These calculated values have been blurred a little, so none is exact.

[approximate hybrid DFT (HSE06)] The interface segregation energy with respect to a bulk-like site in GaAs for H as an interstitial at the interface of GaAs on Ge(001) (1.55×10¹⁴ per cm²) (remark: another sort of site lies lower) is about -0.43 eV.
System: Cu migration by the vacancy mechanism in Ir (Fm-3m, fcc, on Ir's site, paired with a vacancy of Ir); functional: approximate DFT (r2SCAN); binding energy of the solute-vacancy pair (positive when bound): about -0.07 eV.
According to approximate hybrid DFT (HSE06), the Eb (isolated defects minus complex) for neutral defects for a pair made of an aluminum monovacancy and silicon at the aluminum position in zinc blende AlAs (F-43m) (remark: Si_Al–v_Al can rearrange into a lower defect; v_Al can rearrange into a lower defect) equals about 1.9 eV.
Entry for BiOCl on MoSeTe: approximate r2SCAN+rVV10 with HSE06 band edges conduction band offset (BiOCl relative to MoSeTe) = about -1.13 eV.
For a pair made of hydrogen in an interstitial position and oxygen at the sulfur position in tungstenite (WS2) (P6_3/mmc), the Eb (isolated defects minus complex) for neutral defects expected from approximate hybrid DFT (HSE06) is about 0.60 eV.
